In place of calculations or measurements, all entries below give a machine-learned model's estimate of what the named method would yield. Some random noise has been added.

The value we adopt for the estimated r2SCAN interfacial work of separation (both surfaces relaxed, impurity retained by the one that binds it more strongly) of nickel(001) bonded to rock salt-type lithium fluoride (110) with a sheet density of 3.7e14 chromium atoms per cm² in between (remark: not checked against measurements) is 0.99 J/m2.
The estimated r2SCAN data give the work of adhesion (energy per area to part the interface into relaxed surfaces, leaving the impurity where the energy is lower) for the thallium(0001)/ζ-Fe2N-type ditungsten carbide (111) boundary decorated with nitrogen at 8.8 atoms per nm² (remark: not checked against measurements) as 0.77 J/m2.
Next is tin(100) deposited over 5.4e14 fluorine atoms per square centimetre on B-terminated aluminium diboride-type scandium diboride (0001) (remark: not checked against measurements), where estimated r2SCAN puts the separation energy per unit area (after relaxation, impurity kept on the side that minimizes the energy) at 1.0 J/m2.
The relaxed separation work for potassium(110) on calcium hexaboride-type lanthanum hexaboride (111) with 10.7 boron atoms per square nanometre between them (remark: not checked against measurements), according to estimated r2SCAN, is about 1.2 J/m2.
Note that the estimated r2SCAN relaxed work of separation (cost per unit area of detaching the film, with the impurity on the more favourable face) for a film of molybdenum(110) on rock salt-type zirconium nitride (110) with 13.5 atoms of boron per square nanometre at the interface (remark: not checked against measurements) is 3.9 J/m2.
The work of separation (relaxed separated slabs minus the joined interface, per unit area, with the impurity on its preferred side) for a film of ruthenium aluminide (110) on orthorhombic perovskite-type lanthanum scandate (001) with 5.4e14 hydrogen atoms per square centimetre at the interface (remark: not checked against measurements), according to estimated r2SCAN, is 1.12 J/m2.
For aluminum(111) on wurtzite-type aluminum nitride (10-10) with an amount of sulfur equivalent to 0.89 ML between them (remark: this method failed its lab check), we find the estimated r2SCAN+rVV10 relaxed interfacial work of separation to be about 1.2 J/m2.
What does estimated r2SCAN give for the interfacial work of separation of Al3Sc(111) bonded to rhombohedral trifluoride-type aluminum fluoride (01-12) with 4.2e14 atoms/cm² of carbon in between (remark: not checked against measurements)? 0.9 J/m2.
Based on estimated r2SCAN+rVV10, the relaxed work of adhesion for the strontium(001)/rock salt-type zirconium carbide (001) interface with a sheet density of 1.2e15 zirconium atoms per cm² (remark: this method has passed no lab check, and failed one on pairs that react) is estimated at 1.24 J/m2.
In estimated r2SCAN+rVV10, the relaxed separation work associated with the silver(111)-on-Ta-terminated aluminium diboride-type tantalum diboride (0001) interface carrying an amount of titanium equivalent to 0.50 ML (remark: this method has passed no lab check, and failed one on pairs that react) is 3.86 J/m2.
What does estimated r2SCAN give for the relaxed work of separation (impurity left on the energetically preferred surface) of CuPd(110) on delafossite-type PdCoO2(01-12) with boron at a coverage of 1/2 ML where the two meet (remark: not checked against measurements)? about 2.02 J/m2.
The entry for cobalt(0001) in contact with molybdenum disilicide-type tungsten disilicide (001) across an interface containing carbon at 0.42 monolayer coverage (remark: not checked against measurements) records the estimated r2SCAN relaxed interfacial work of separation as about 3.2 J/m2.
The entry for gallium(010) on rock salt-type sodium fluoride (001) with 6.7e14 atoms/cm² of carbon where the two meet (remark: this method failed a lab check: a work of adhesion's change between two substrates) records the estimated r2SCAN+rVV10 relaxed work of adhesion as about 0.45 J/m2.
For a system consisting of an overlayer of ruthenium(0001) on litharge-type lead(II) oxide (001) with 8.4e14 atoms/cm² of silicon at the buried interface (remark: not checked against measurements), the estimated r2SCAN relaxed film-substrate work of separation is about 0.1 J/m2.
Checked the estimated r2SCAN+rVV10 relaxed adhesion energy (work per area to split the interface, minimized over which surface keeps the impurity) for the silver(111)/rock salt-type vanadium nitride (001) boundary decorated with carbon at a dose of 2.4e14 cm^-2 (remark: this method has passed no lab check, and failed one on pairs that react) and got 1.63 J/m2.
Evaluating the film-substrate work of separation (including relaxation, with the impurity remaining on the surface where it is more stable) for nickel monoaluminide (110) on molybdenum disilicide-type molybdenum disilicide (001) with oxygen at 6.5 atoms per nm² trapped beneath the film (remark: this method has passed no lab check, and failed one on pairs that react) with estimated r2SCAN+rVV10 gives 2.2 J/m2.
With estimated r2SCAN, the work of separation (relaxed separated slabs minus the joined interface, per unit area, with the impurity on its preferred side) for the silver(111)/B-type pentoxide-type tantalum pentoxide (100) boundary decorated with 12.2 atoms of aluminum per square nanometre (remark: not checked against measurements) is 0.9 J/m2.
The entry for a film of silver(111) on Si-terminated A15-type trivanadium silicide (111) with oxygen at 0.12 monolayer coverage at the interface (remark: this method has passed no lab check, and failed one on pairs that react) records the estimated r2SCAN+rVV10 relaxed film-substrate work of separation as 1.8 J/m2.
